Neural-network predictions for known or invented materials:

According to ML-r2SCAN+rVV10, amorphous B78Si22 at 3.126 g/cm³ (remark: a learned potential made the glass) has a Young's modulus of 398 GPa.
At the ML-r2SCAN level, the (11-1) facet of KCrP2Se5S2 [C2, monoclinic] shows an ionization potential of 5.43 eV.
At the ML-r2SCAN+rVV10 level, AlAs(110) on monoclinic BiVO4(010) (remark: this method failed a lab check) shows a work of separation of 1.07 J/m².
At the ML-r2SCAN+rVV10 with HSE06 band edges level, the interface between Pd(001) and BaO-terminated BaTiO3(001) (cubic perovskite structure) shows an electron barrier of 1.83 eV.
At the ML-r2SCAN level, a-Ni78Zr8N14 (at.%) (remark: a learned potential made the glass) shows a density of 8.28 g/cm³.
At the ML-r2SCAN level, a neutral Ni vacancy in La9In3Ni2 [P-3m1, trigonal] (Ni-rich conditions) shows a formation energy of 0.90 eV.
At the ML-r2SCAN+rVV10 level, TaS3(10-1) on SrS(100) (remark: this method failed a lab check) shows a work of separation of 0.35 J/m².
At the ML-r2SCAN level, the YSe/diamond(100) interface shows an interface energy of 3.75 J/m².
According to ML-HSE06 + SOC, the interface of In0.25Ga0.75As0.1875P0.8125 with InxGa1−xP (x = 0.375) grown on Ge(110) (remark: this method failed a lab check) has a hole barrier from the first layer into the second of 0.11 eV.
According to ML-r2SCAN+rVV10 with HSE06 band edges, 1L-GaS supported on Al(100) (remark: this method failed a lab check) has an electron barrier of 0.84 eV.
At the ML-HSE06 level, Mg2GeH6 [Fm-3m, cubic] shows a predicted band gap of 2.78 eV.
At the ML-r2SCAN level, the V2H/F-terminated diamond(100) interface shows an interface energy of -2.07 J/m².
At the ML-HSE06 level, a Ba antisite on the Mg site in BaMg2V2O8 [R-3, rhombohedral] (remark: further charges may be stable) shows a transition level above valence band (0/-1) of 5.01 eV.
According to ML-r2SCAN+rVV10, Re2Ag2PbN6O2 [Cmmm, orthorhombic] has a formation energy of -0.17 eV/atom.
According to ML-r2SCAN+U, Sr3PbNiO6 [R-3c, rhombohedral] has a bulk modulus of 111 GPa.
At the ML-r2SCAN with HSE06 band edges level, the NbAl3/CdSe(10-10) interface (remark: this method failed a lab check) shows an electron barrier of -0.25 eV.